Calculated results with some random noise added

4H-SiC in P63mc, carbon self-interstitial adjacent to arsenic on the silicon site (C_i–As_Si) by approximate hybrid DFT (HSE06) → acceptor ionization energy (1-/0) 2.36 eV
monoclinic HfO2 in P21/c, oxygen vacancy defect adjacent to carbon on the oxygen site (VO–CO) by approximate hybrid DFT (HSE06) (remark: at or just beyond a band edge in HSE06) → triple acceptor level (3-/2-) above Ev 6.2 eV
HfZrO4 in Pc, tantalum on the hafnium site adjacent to aluminum on the hafnium site (TaHf–AlHf), atomically ordered alloy by approximate hybrid DFT (HSE06) → donor level (0/1+) above Ev 0.36 eV
diamond-cubic Ge in Fd-3m, vacancy of Ge next to interstitial H by approximate hybrid DFT (HSE06) → triple acceptor level (3-/2-) above Ev 0.09 eV
zincblende GaSb, gallium vacancy defect adjacent to silicon on the antimony site (VGa–SiSb) by approximate hybrid DFT (HSE06) (remark: Si_Sb–v_Ga can rearrange into a lower defect) → triple acceptor level (3-/2-) above Ev -0.03 eV
hafnon (HfSiO4), oxygen vacancy defect adjacent to lanthanum on the hafnium site (VO–LaHf) by approximate hybrid DFT (HSE06) → transition level (1-/1+) above Ev 4.03 eV
monoclinic ZrO2 in P21/c, yttrium on the zirconium site adjacent to hafnium on the zirconium site (YZr–HfZr) by approximate hybrid DFT (HSE06) → donor level (0/1+) above Ev 0.36 eV
alpha-quartz SiO2 in P3221, C on O's site next to C on Si's site by approximate hybrid DFT (HSE06) → donor level (0/1+) above Ev 2.72 eV
β-Si3N4 in P63/m, phosphorus on the silicon site adjacent to germanium on the silicon site (PSi–GeSi) by approximate hybrid DFT (HSE06) (remark: Ge_Si–P_Si(-3) has rearranged away from the named sites; some electrons of Ge_Si–P_Si(-3) may be the host's own) → transition level (3-/1-) above Ev 4.83 eV
zincblende GaAs, gallium vacancy defect adjacent to carbon on the arsenic site (VGa–CAs) by approximate hybrid DFT (HSE06) (remark: C_As–v_Ga can rearrange into a lower defect) → triple acceptor level (3-/2-) above Ev 0.43 eV
rhombohedral perovskite LaAlO3, oxygen vacancy defect adjacent to magnesium on the aluminum site (VO–MgAl) by approximate hybrid DFT (HSE06) → acceptor ionization energy (1-/0) 4.44 eV
cubic diamond (C), substitutional silicon dopant adjacent to a substitutional boron dopant (SiC–BC) by approximate hybrid DFT (HSE06) → donor level (0/1+) above Ev 0.62 eV
bromellite (BeO), oxygen–beryllium divacancy (VO–VBe) by approximate hybrid DFT (HSE06) → donor level (0/1+) above Ev 1.48 eV
2H-MoS2, titanium on the molybdenum site adjacent to fluorine on the sulfur site (TiMo–FS) by approximate hybrid DFT (HSE06) → acceptor ionization energy (1-/0) -0.67 eV
wurtzite GaN in P63mc, nitrogen self-interstitial adjacent to tin on the gallium site (N_i–Sn_Ga) by approximate hybrid DFT (HSE06) → donor level (0/1+) above Ev 2.02 eV
InGaZnO4 in P2/m, Li on Zn's site next to interstitial H, an ordered alloy by approximate hybrid DFT (HSE06) → donor level (0/1+) above Ev 0.57 eV
bixbyite Sc2O3, scandium vacancy defect adjacent to silicon on the scandium site (VSc–SiSc) by approximate hybrid DFT (HSE06) (remark: the host may rearrange around Si_Sc–v_Sc(+1)) → transition level (2-/1+) above Ev 1.68 eV